Estimates from a network trained on simulations for materials that may not exist (not first-principles results).

We ran ML-r2SCAN with HSE06 band edges on 6H-SiC (000-1) with a barium monosilicide overlayer (remark: this method failed a lab check) and found that its Schottky barrier to the conduction band is 1.70 eV.
When silicon (001) with a hafnium nitride overlayer, with segregated Ge is calculated with ML-r2SCAN with HSE06 band edges (remark: this method failed a lab check), the Schottky barrier to the conduction band is 0.48 eV.
We ran ML-r2SCAN with HSE06 band edges on β-Ga2O3 (001) with a W3Si2 overlayer (remark: this method failed a lab check) and found that its Schottky barrier to the conduction band is 0.45 eV.
We ran ML-r2SCAN with HSE06 band edges on ZrPt3 on diamond(001) (remark: this method failed a lab check) and found that its Schottky barrier to the conduction band is 4.37 eV.
When Sc on α-Ga2O3(0001) is calculated with ML-r2SCAN with HSE06 band edges (remark: this method failed a lab check), the Schottky barrier to the conduction band is -0.03 eV.
When silicon (001) with a Ti2Ga3 overlayer, with segregated Se is calculated with ML-r2SCAN with HSE06 band edges (remark: this method failed a lab check), the Schottky barrier to the conduction band is 0.28 eV.
When 4H-SiC (0001) with an IrGe overlayer is calculated with ML-r2SCAN with HSE06 band edges (remark: this method failed a lab check), the Schottky barrier to the conduction band is 1.77 eV.
We ran ML-r2SCAN with HSE06 band edges on β-Ga2O3 (001) with a dinickel phosphide overlayer (remark: this method failed a lab check) and found that its Schottky barrier to the conduction band is 0.94 eV.
We ran ML-r2SCAN with HSE06 band edges on InAlAs2 (001) with an Ag3In overlayer (remark: this method failed a lab check) and found that its Schottky barrier to the conduction band is 0.71 eV.
We ran ML-r2SCAN with HSE06 band edges on silicon (110) with a platinum monobismuthide overlayer, with segregated Pt (remark: this method failed a lab check) and found that its Schottky barrier to the conduction band is 0.74 eV.
When indium phosphide (110) with a Hf5Ge3 overlayer is calculated with ML-r2SCAN with HSE06 band edges (remark: this method failed a lab check), the Schottky barrier to the conduction band is 0.31 eV.
When 4H-SiC (0001) with a tantalum diboride overlayer is calculated with ML-r2SCAN with HSE06 band edges (remark: this method failed a lab check), the Schottky barrier to the conduction band is 0.29 eV.
We ran ML-r2SCAN with HSE06 band edges on diamond (110) with a RuSb overlayer (remark: this method failed a lab check) and found that its Schottky barrier to the conduction band is 4.31 eV.
When Ga2AsP (001) with an Au3In overlayer is calculated with ML-r2SCAN with HSE06 band edges (remark: this method failed a lab check), the Schottky barrier to the conduction band is 1.31 eV.
When gallium arsenide (001) with a TaCr2 overlayer is calculated with ML-r2SCAN with HSE06 band edges (remark: this method failed a lab check), the Schottky barrier to the conduction band is 0.64 eV.
When 6H-SiC (000-1) with a Sc3Si5 overlayer is calculated with ML-r2SCAN with HSE06 band edges (remark: this method failed a lab check), the Schottky barrier to the conduction band is 0.86 eV.
When silicon (110) with a Ti2Pd3 overlayer is calculated with ML-r2SCAN with HSE06 band edges (remark: this method failed a lab check), the Schottky barrier to the conduction band is 0.53 eV.
We ran ML-r2SCAN with HSE06 band edges on c-BN (001) with a cadmium overlayer (remark: this method failed a lab check) and found that its Schottky barrier to the conduction band is 3.15 eV.
When 6H-SiC (000-1) with a ZrRuSi overlayer is calculated with ML-r2SCAN with HSE06 band edges (remark: this method failed a lab check), the Schottky barrier to the conduction band is 1.12 eV.
We ran ML-r2SCAN with HSE06 band edges on aluminum nitride (10-10) with an ErAu overlayer (remark: this method failed a lab check; 4f levels left out) and found that its Schottky barrier to the conduction band is 2.54 eV.
When AlGaN2 (0001) with a vanadium tetraphosphide overlayer is calculated with ML-r2SCAN with HSE06 band edges (remark: this method failed a lab check), the Schottky barrier to the conduction band is 1.38 eV.
When NbAu2 on AlSb(110) is calculated with ML-r2SCAN with HSE06 band edges (remark: this method failed a lab check), the Schottky barrier to the conduction band is 1.01 eV.
We ran ML-r2SCAN with HSE06 band edges on silicon (001) with a Ti3Pt5 overlayer, with segregated Ba (remark: this method failed a lab check) and found that its Schottky barrier to the conduction band is 0.41 eV.
When silicon (001) with a PtZn overlayer is calculated with ML-r2SCAN with HSE06 band edges (remark: this method failed a lab check), the Schottky barrier to the conduction band is 0.61 eV.